# Approximate values from a learned model for possibly hypothetical materials

We ran ML-DFT (r2SCAN) on AuY3Ge3 (C2/m) and found that its elastic constant (C33) is 165 GPa.

When Au10Os2Yb (Cmcm) is calculated with ML-DFT (r2SCAN), the elastic constant (C33) is 198 GPa.

We ran ML-DFT (r2SCAN) on ZnBaF4 (I41/a) and found that its elastic constant (C33) is 76 GPa.

We ran ML-r2SCAN+U on NiMoV2O8 (P21/m) and found that its elastic constant (C33) is 234 GPa.

We ran ML-r2SCAN+rVV10 on Se10H11NO2 (P-1) and found that its elastic constant (C33) is 26 GPa.

We ran ML-DFT (r2SCAN) on PdSrN (P4/mmm) and found that its elastic constant (C33) is 180 GPa.

We ran ML-DFT (r2SCAN) on Cu3Si (Cmmm) and found that its elastic constant (C33) is 230 GPa.

We ran ML-r2SCAN+rVV10 on C9H6O8Sr2 (P-1) and found that its elastic constant (C33) is 72 GPa.

When MoCoSr2O6 (P21) is calculated with ML-r2SCAN+U, the elastic constant (C33) is 230 GPa.

We ran ML-r2SCAN+rVV10 on ScYLa2Sb4 (P2/m) and found that its elastic constant (C33) is 94 GPa.

We ran ML-r2SCAN+rVV10 on Sc4AsSb2Te (P2/m) and found that its elastic constant (C33) is 123 GPa.

When CaSr2BaSb2O (I4mm) is calculated with ML-r2SCAN+rVV10, the elastic constant (C33) is 67 GPa.

When Sr2Ca2InAg2Au (P2/m) is calculated with ML-DFT (r2SCAN), the elastic constant (C33) is 49 GPa.

When Zr2PNO8F2 (Cm) is calculated with ML-DFT (r2SCAN), the elastic constant (C33) is 100 GPa.

When Sr3Cu2Zn4 (Cm) is calculated with ML-DFT (r2SCAN), the elastic constant (C33) is 58 GPa.

We ran ML-DFT (r2SCAN) on Os2GeSi (P4/mmm) and found that its elastic constant (C33) is 494 GPa.

When Ga2Ca2Ba (I4/mmm) is calculated with ML-DFT (r2SCAN), the elastic constant (C33) is 46 GPa.

When SrBa2SbN (P4/mmm) is calculated with ML-DFT (r2SCAN), the elastic constant (C33) is 96 GPa.

We ran ML-DFT (r2SCAN) on Mn2Er (Cmcm) and found that its elastic constant (C33) is 127 GPa.

We ran ML-DFT (r2SCAN) on W3Ag6Al2Ta2Ba12 (P-3m1) and found that its elastic constant (C33) is 41 GPa.

When Pt4GaZn4Al3 (Cmcm) is calculated with ML-DFT (r2SCAN), the elastic constant (C33) is 215 GPa.

When C10H14Br2SePt (P-1) is calculated with ML-r2SCAN+rVV10, the elastic constant (C33) is 21 GPa.

When InCu4Ba5 (P4/mmm) is calculated with ML-DFT (r2SCAN), the elastic constant (C33) is 42 GPa.

We ran ML-r2SCAN+rVV10 on La4AsSe2S (P2/m) and found that its elastic constant (C33) is 111 GPa.

When Al8Zn4Tc (I4/mmm) is calculated with ML-DFT (r2SCAN), the elastic constant (C33) is 195 GPa.

We ran ML-DFT (r2SCAN) on Al4Rb2O7 (P-1) and found that its elastic constant (C33) is 158 GPa.

We ran ML-DFT (r2SCAN) on Co2K3O6 (P21/c) and found that its elastic constant (C33) is 69 GPa.

When NiCuAl4 (P4/mmm) is calculated with ML-DFT (r2SCAN), the elastic constant (C33) is 180 GPa.

We ran ML-DFT (r2SCAN) on AgMg2Ba (Cmcm) and found that its elastic constant (C33) is 46 GPa.

When Y18In5Sb6Ir4 (P-62m) is calculated with ML-r2SCAN+rVV10, the elastic constant (C33) is 121 GPa.

When SrScCd (P-62m) is calculated with ML-DFT (r2SCAN), the elastic constant (C33) is 53 GPa.

When AlMg2SrSb (I4mm) is calculated with ML-DFT (r2SCAN), the elastic constant (C33) is 73 GPa.